{"formula": "AlInAg2O4", "sg": "I-4, No. 82", "case": "O monovacancy", "xc": "ML-DD-RSH-CAM", "remark": "further charges may be stable", "(0/1−) level relative to the valence band maximum [eV]": 2.53}
{"formula": "Al4BaO7", "sg": "Pmn2_1, No. 31", "case": "K incorporated on the Ba sublattice", "xc": "ML-DD-RSH-CAM", "remark": "further charges may be stable", "(0/1−) level relative to the valence band maximum [eV]": 2.46}